Learned estimates of DFT results for known or invented materials (not simulated directly):

We ran ML-DFT-r2SCAN on tetragonal SiCdGeS4 (I-4, #82) and found that its volume is 24 Å³/atom. We ran ML-DFT-r2SCAN on LaGa2Pd5Pt7Au2 (I-42m) and found that its plasmonic quality −ε1/ε2 at 633 nm is 0.2.